Machine-learning estimates, not calculations

Im-3m V(100) on Fd-3m YIr2(110)
functional: ML-predicted r2SCAN+rVV10
work of separation: 5.07 J/m²

NbPd3 (001) [I4/mmm]/Sr (0001) [P63/mmc] interface
functional: ML-predicted r2SCAN+rVV10
work of separation: 2.4 J/m²

Ta3N5 (001) [Cmcm]/Pr2O2S (0001) [P-3m1] interface
functional: ML-predicted r2SCAN+rVV10
work of separation: 1.68 J/m²

FeB (001) [Pnma]/TiSi2 (010) [Cmcm] interface
functional: ML-predicted r2SCAN+rVV10
work of separation: 3.55 J/m²

Hf3Te2 (001) [I4/mmm]/LaCuO3 (10-14) [R-3c] interface
functional: ML-predicted r2SCAN+rVV10
work of separation: 1.38 J/m²

Pt (110) [Fm-3m]/SrIn2O4 (001) [Pnma] interface
functional: ML-predicted r2SCAN+rVV10
remark: this method failed a lab check: work of separation
work of separation: 1.96 J/m²

HfSi2 (001) [Cmcm]/HfO2 (001) [P42/nmc] interface
functional: ML-predicted r2SCAN+rVV10
remark: this method failed a lab check: work of separation
work of separation: 1.48 J/m²

BaAl2O4 (0001) [P6322]/B6O (10-11) [R-3m] interface
functional: ML-predicted r2SCAN+rVV10
work of separation: 3.23 J/m²